Rough figures, taken from calculations and perturbed at random

| crystal | symmetry | system | theory | remark | result |
|---|---|---|---|---|---|
| rock-salt MgO | - | Al on Mg's site next to N on O's site | approximate HSE06 | - | +2/+1 level below the conduction band minimum 5.93 eV |
| ZrSiO4 | I41/amd | F on O's site next to N on O's site | approximate HSE06 | - | +2/+1 transition level relative to the CBM (downward) 4.97 eV |
| β-Ga2O3 | - | Li substituting for Ga next to an extra, interstitial H atom | approximate HSE06 | the host may rearrange around Li_Ga–H_i(+2) | distance of the +2/+1 level below the conduction band 3.38 eV |
| crystalline InGaZnO4, with Ga and Zn ordered in rows | - | vacancy on the In site | approximate HSE06 | - | E_C − ε(-2/-3) 2.14 eV |